Working with UNp0.15Re0.85B3? Remember its ML-estimated volume per atom is 12.07 Å³.